Surrogate-model predictions for real and hypothetical materials (not first-principles results).

crystal	theory	remark	result
CuZn(110)–single-layer SnS2 interface	ML-r²SCAN+rVV10 with HSE06 band edges	this method failed a lab check	E_c − E_F at the interface 0.66 eV
Si0.58Sr0.29Y0.13O0.964N0.454 glass	ML-r2SCAN	a learned potential made the glass	estimated bandgap energy with band tails included 3.36 eV